* AsBa2LiO in I4/mmm, point defect Ba_Li: ML-r²SCAN with HSE06 band edges (remark: further charges may be stable) ε(+1/0) − Ev 1.16 eV
* NiAl (110) contact to monolayer phosphorene: ML-r²SCAN+rVV10 unrelaxed W_sep 1.47 J m-2
* amorphous B-Si-Na-O (cation ratio B:Si:Na = 41:30:29): ML-r²SCAN+rVV10 (remark: a learned potential made the glass) formation energy E_f -2.63 eV/atom
* (101)-oriented MoO6Sc2 surface in P42/mnm, from the bulk band edges: ML-r2SCAN valence band maximum below the vacuum level 7.11 eV
* amorphous La-Hf-Zr-O (cation ratio La:Hf:Zr = 63:32:5): ML-r2SCAN (remark: a learned potential made the glass) εs 23.8
* BaNiSi3 in I4mm, neutral point defect V_Ba, Ba-rich: ML-r2SCAN ΔEf 3.33 eV
* BN3Sr3 in P4/mmm: ML-HSE06 optical dielectric constant 4.65
* B2O6PdZn in P21/c: ML-r²SCAN+rVV10 formation energy per atom -1.78 eV/atom
* AgAu4Ta in P4/mmm: ML-r2SCAN B0 156 GPa
* (111)-oriented Al4Ni5Sc surface in P4/mmm: ML-RPBE RPBE ΔE_ads(*H) -0.48 eV
* B6O in R-3m, point defect Cl_O, in the growth that favours it most: ML-r²SCAN with HSE06 band edges (remark: further charges may be stable) formation energy ΔEf with the Fermi level at the center of the bandgap 2.40 eV
* CMgV2 in R3m: ML-r2SCAN B0 128 GPa
* AlSb/Hg0.125Zn0.6875Cd0.0625Mg0.125S0.9375Se0.0625 heterostructure on GaAs(001): ML-HSE06+SOC (remark: this method failed a lab check) VBM of AlSb relative to Hg0.125Zn0.6875Cd0.0625Mg0.125S0.9375Se0.0625 2.07 eV
* Dy4NiP12 in Im-3m: ML-r2SCAN bulk resistivity at room temperature 65 μΩ cm
* As3Cd2PSn2 in C2, point defect V_As: ML-r²SCAN+rVV10 with HSE06 band edges (remark: further charges may be stable) ε(0/−1) − Ev 0.44 eV
* Ni3SeTe in R3: ML-r2SCAN B0 109 GPa
* KTaO3/LaGa0.5Sc0.5O3 on NdGaO3(001): an ML model of a dielectric-dependent hybrid+SOC (remark: this method failed a lab check) CBM of LaGa0.5Sc0.5O3 relative to KTaO3 3.03 eV
* (10-1)-oriented N6Si5Ti surface in C2/m: an ML model of the study of adsorption in HSE06 (starting from r²SCAN's structures) E_ads of CO (HSE06) -0.99 eV
* SrTi0.5Zr0.5O3/YLuO3 heterostructure on BiScO3(001): an ML model of a dielectric-dependent hybrid+SOC (remark: this method failed a lab check) VBM of SrZr0.5Ti0.5O3 relative to YLuO3 -0.60 eV
* cubic BaSe (100)/orthorhombic Pb3O4 (110): ML-r²SCAN+rVV10 (remark: this method failed a lab check) interface separation energy 0.39 J m-2
* BaMg2Sb2 in P-3m1, (0001) surface: ML-r²SCAN+rVV10 valence band maximum below the vacuum level 4.22 eV
* C8K20N2O9 in C2/c: ML-r²SCAN+rVV10 hole effective mass 11.2 m0
* hexagonal Mg (10-11) on a cubic GaSb (110) substrate: ML-r²SCAN+rVV10 with HSE06 band edges (remark: this method failed a lab check) electron Schottky barrier 0.44 eV
* Ti3Zn3C in Fd-3m: ML-r2SCAN αV/3 at 300 K 9.8 10⁻⁶/K
* amorphous gallium-arsenic-tellurium-selenium (8 at.% Ga, 34 at.% As, 40 at.% Te and 18 at.% Se): ML-r²SCAN+rVV10 (remark: a learned potential made the glass) formation energy E_f -0.02 eV/atom
* Al3CuF10GaSe in Fdd2: ML-HSE06 optical dielectric constant 2.58
* W (110)–berlinite-type GaPO4 (01−12) interface: ML-r²SCAN+rVV10 (remark: this method failed a lab check) work of interfacial separation per unit area 1.83 J m-2
* NiCuCdSiSe4 in I-4: ML-r2SCAN electron band mass 1.67 m0
* C2TiV2Zn in C2/c: ML-r2SCAN modulus of rigidity 113 GPa
* Bi7Co9Sr12Y18 in P-6c2: ML-r2SCAN formation energy per atom -0.40 eV/atom
* cubic YMg (110) on an orthorhombic ScAlO3 (100) substrate: ML-r²SCAN+rVV10 with HSE06 band edges (remark: this method failed a lab check) electron Schottky barrier 1.73 eV
* MgS0.8125Se0.0625Te0.125/In0.0625Al0.9375As0.25P0.75 on In0.1875Ga0.8125P(001): ML-HSE06+SOC (remark: this method failed a lab check) CBM of In0.0625Al0.9375As0.25P0.75 relative to MgS0.8125Se0.0625Te0.125 -0.38 eV